Within ML-r2SCAN+rVV10, GaS monolayer on a TaC (100) electrode is found to have a W$_{ad}$ (unrelaxed) of 0.70 J m⁻².
the Zn impurity in Ag at T = 850 K was studied in ML-r²SCAN, where its grain boundary segregation free energy equals -0.14 eV.
a cubic Mg$_3$NF$_3$ (100)/cubic SrTiO$_3$ (100) heterostructure was studied in ML-r2SCAN+rVV10 with HSE06 band edges, where its valence band step from SrTiO$_3$ to Mg$_3$NF$_3$ equals 0.30 eV.
Within ML-r2SCAN+rVV10, CsY$_3$In$_2$Se$_6$ in P-1 is found to have a hole effective mass m$_h$* of 0.64 m_e.
Within ML-r2SCAN+rVV10, arsenene monolayer on a Pb (111) electrode is found to have a W$_{ad}$ (unrelaxed) of 0.41 J m⁻².
Within ML-r2SCAN+rVV10 with HSE06 band edges, Pm-3m Ni3Si(100) on Fm-3m NaCl(100) (remark: this method failed a lab check) is found to have a barrier height Φ$_{Bn}$ of 1.98 eV.
A P interstitial in Al$_8$As$_7$P in F-43m was studied in ML-r2SCAN with HSE06 band edges (remark: further charges may be stable), where its (0/-) CTL above the VBM equals 1.13 eV.
2L-ScPSe$_4$ was studied in ML-r2SCAN+rVV10 (remark: this method failed a lab check), where its work of separation W$_{sep}$ equals 0.249 J m⁻².
P63/mmc TaS2(0001) on F-43m GaSb(110) was studied in ML-r2SCAN+rVV10 with HSE06 band edges (remark: this method failed a lab check), where its barrier height Φ$_{Bn}$ equals 0.66 eV.
Within ML-HSE06 + SOC, the junction between In$_{0.125}$Ga$_{0.875}$As and GaAs$_{0.375}$P$_{0.4375}$Sb$_{0.1875}$ grown on GaAs(110) (remark: this method failed a lab check) is found to have a conduction band step from In$_{0.125}$Ga$_{0.875}$As to GaAs$_{0.375}$P$_{0.4375}$Sb$_{0.1875}$ of 0.34 eV.
a trigonal SrMg$_2$N$_2$ (10-11)/tetragonal ZnP$_2$ (001) heterostructure was studied in ML-r2SCAN+rVV10 with HSE06 band edges, where its valence band step from ZnP$_2$ to SrMg$_2$N$_2$ equals 0.03 eV.
Sb substituting for Se in Cu$_2$SiSe$_3$ in Cc (in the growth that favours it most) was studied in ML-r2SCAN with HSE06 band edges (remark: further charges may be stable), where its formation energy with the Fermi level at midgap equals 1.04 eV.
Within ML-r²SCAN, GdY$_4$Mg$_2$Al$_5$W in Pm is found to have a predicted bandgap energy of 0.00 eV.
Within ML-r2SCAN+rVV10 with HSE06 band edges, Mg substituting for Hg in HgCd$_3$Te$_4$ in P-4m2 (in the growth that favours it most) (remark: further charges may be stable) is found to have a formation energy with the Fermi level at midgap of -0.03 eV.
Within ML-HSE, Sr2ZrTiO6 in R-3c (remark: without LO-TO splitting) is found to have a highest-frequency Γ mode without LO–TO splitting of 852 cm-1.
the junction between NaSbO$_3$ and KSbO$_3$ grown on SrTiO$_3$(001) was studied in an ML model of a dielectric-dependent hybrid + SOC (remark: this method failed a lab check), where its conduction band step from NaSbO$_3$ to KSbO$_3$ equals -1.50 eV.
Within ML-GGA-PBEsol, Mn$_3$FeIr$_{15}$ in Cmmm is found to have a ρ(300 K) of 22.2 uOhm cm.
Within ML-r²SCAN, TiNiRuAl in F-43m is found to have an E$_f$ of -0.72 eV atom⁻¹.
In substituting for Cd in CdGaSbSe in R3m was studied in ML-r2SCAN+rVV10 with HSE06 band edges (remark: further charges may be stable), where its (+/0) CTL above the VBM equals 0.96 eV.
Within ML-HSE06 + SOC, In0.0625Ga0.9375As0.625P0.375/Hg0.5625Mg0.4375S on In0.375Al0.625As(001) (remark: this method failed a lab check) is found to have a conduction band step from In$_{0.0625}$Ga$_{0.9375}$As$_{0.625}$P$_{0.375}$ to Hg$_{0.5625}$Mg$_{0.4375}$S of -0.56 eV.
Within ML-r2SCAN+rVV10, the (023) face of RbAgIn$_2$Te$_4$ in C2/c is found to have an ionisation energy of 4.90 eV.
Within ML-DD-RSH-CAM, a missing O atom in KCaBO$_3$ in C2/m (remark: further charges may be stable) is found to have a (+/0) CTL above the VBM of 5.16 eV.
Within an ML model of a dielectric-dependent hybrid + SOC, the junction between Sr$_{0.5}$Pb$_{0.5}$HfO$_3$ and La$_{0.5}$Y$_{0.5}$ScO$_3$ grown on PrScO$_3$(001) (remark: this method failed a lab check) is found to have a valence band step from La$_{0.5}$Y$_{0.5}$ScO$_3$ to Sr$_{0.5}$Pb$_{0.5}$HfO$_3$ of 0.76 eV.
Within ML-r²SCAN, Fr2NaAsO4 in P2_1/m is found to have an average lattice thermal conductivity κ$_L$ at 300 K without isotope scattering (Boltzmann transport equation, r2SCAN) of 0.78 W/m-K.